Rough figures, taken from calculations and perturbed at random.

The predicted electron barrier from XeF$_{2}$ into GaTe for C2/m GaTe(20-1) on I4/mmm XeF2(101), using approximate r2SCAN+rVV10 with HSE06 band edges, is about 0.6 eV.
Property: electron barrier from Al$_{0.0625}$Ga$_{0.9375}$N into Al$_{0.9375}$Ga$_{0.0625}$N; system: the AlGaN (Al content 6.25%)/AlGaN (Al content 93.75%) heterojunction on a (0001) AlN substrate; approximate HSE06 with spin–orbit coupling value: 1.4 eV.
The value we adopt for the approximate DFT-r2SCAN metastable E(0/-) - E$_{VBM}$ of the F–Sn complex (F$_{O}$–Sn$_{Hf}$) in baddeleyite-type HfO$_{2}$ is 3.31 eV.
According to approximate DFT-HSE06, the migration barrier E$_{m}$ in the [0 0 1] direction for interstitial Au diffusion in hexagonal Si$_{3}$N$_{4}$ (P6$_{3}$/m, β-phase, q=-1) equals about 0.04 eV.
For Al0.25Ga0.75As0.8125P0.1875/GaAs on GaAs0.8125P0.1875(001), we find the approximate HSE06 with spin–orbit coupling hole barrier from Al$_{0.25}$Ga$_{0.75}$As$_{0.8125}$P$_{0.1875}$ into GaAs to be -0.29 eV.
